Machine-learning estimates, not calculations

ML-estimated HSE06 predicts that a gallium–arsenic defect pair (Ga$_{\mathrm{Si}}$–As$_{\mathrm{C}}$) in 4H-SiC (P6$_{3}$mc) has a complex binding energy (As$_{\mathrm{C}}^{+1}$ + Ga$_{\mathrm{Si}}^{-1}$ -> (As$_{\mathrm{C}}$–Ga$_{\mathrm{Si}}$)$^{0}$, isolated defects minus complex) of 0.56 eV. estimated HSE06 predicts that a carbon–phosphorus defect pair (C$_{\mathrm{i}}$–P$_{\mathrm{Si}}$) in diamond cubic Si (Fd-3m) has a complex binding energy (P$_{\mathrm{Si}}^{+1}$ + C$_{\mathrm{i}}^{-1}$ -> (P$_{\mathrm{Si}}$–C$_{\mathrm{i}}$)$^{0}$, isolated defects minus complex) of 0.86 eV.